Rough figures, taken from calculations and perturbed at random

formula; symmetry; system; functional; remark; result
bixbyite In2O3; -; N on the O sublattice next to the F_i defect; approximate HSE06; "N_O–F_i(+4) can rearrange into a lower defect; N_O–F_i(+4) may not be converged; N_O–F_i(+3) can rearrange into a lower defect; N_O–F_i(+3) is lower with its parts further apart; N_O–F_i can rearrange into a lower defect"; +4/+3 level relative to the VBM 1.07 eV
β-Si3N4; -; C on Si's site next to C on Si's site; approximate HSE06; -; binding energy, neutral complex from neutral partners -0.55 eV
4H-SiC; -; vacancy on the Si sublattice with one O atom in an interstitial position as its nearest neighbour; approximate HSE06; "v_Si–O_i(-2) can rearrange into a lower defect; v_Si–O_i can rearrange into a lower defect; v_Si can rearrange into a lower defect"; binding energy associated with v_Si(-2) + O_i(0) → v_Si–O_i(-2) 2.74 eV
HfO2; Pca21; extra, interstitial oxygen atom; approximate HSE06; the host may rearrange around O_i(+2); energy of the +2/0 transition above the valence band top 0.75 eV
α-BeO; -; nearest-neighbour pair of a vacant O site and a single O vacancy; approximate HSE06; -; binding energy (positive if they attract) (v_O(+1) + v_O(+1) → v_O–v_O(+2)) 0.45 eV
Si-I; -; Bi-on-Si substitution in the first coordination shell of the Pt-on-Si substitution; approximate HSE06; "Bi_Si–Pt_Si(-1) has rearranged away from the named sites; Bi_Si–Pt_Si(-2) has rearranged away from the named sites; at or just beyond a band edge in HSE06"; transition level for -1/-2 relative to the VBM 1.18 eV
wurtzite GaN; -; Li_Ga substitutional defect adjacent to Cd occupying one Ga site; approximate HSE06; -; binding energy associated with Cd_Ga(-1) + Li_Ga(-1) → Cd_Ga–Li_Ga(-2) -0.11 eV
α-quartz SiO2; -; Ge_Si-V_O pair; approximate HSE06; -; binding energy evaluated at mid-gap 1.28 eV